A fitted model's guesses for possibly hypothetical materials.

GaSi3C3N [P-31m] by ML-DFT-r2SCAN -> effective mass of electrons 0.39 m_0
BaEuI4 [No. 10] by ML-r²SCAN+rVV10 -> effective mass of electrons 0.67 m_0
Rb2SnMo3O12 [No. 5] by ML-DFT-r2SCAN -> effective mass of electrons 7.2 m_0
CaV2At6 [No. 12] by ML-r²SCAN+U+rVV10 -> effective mass of electrons 2.01 m_0
LaGe3Bi2SbP3Se9 [No. 14] by ML-r²SCAN+rVV10 -> effective mass of electrons 0.81 m_0
C14H14CdCl2N2O [No. 2] by ML-r²SCAN+rVV10 -> effective mass of electrons 6.7 m_0
BeP2O6 [P21/c] by ML-DFT-r2SCAN -> effective mass of electrons 0.58 m_0
Fr2KZrOF5 [I4mm] by ML-DFT-r2SCAN -> effective mass of electrons 0.46 m_0
CsBr2 [No. 52] by ML-r²SCAN+rVV10 -> effective mass of electrons 5.5 m_0
La2N2Se [C2/c] by ML-DFT-r2SCAN -> effective mass of electrons 0.58 m_0
scandium(III) molybdate (Sc2Mo3O12) [No. 167] by ML-DFT-r2SCAN -> effective mass of electrons 1.98 m_0
Cs8KNa3Al3GaSb8 [No. 72] by ML-r²SCAN+rVV10 -> effective mass of electrons 0.88 m_0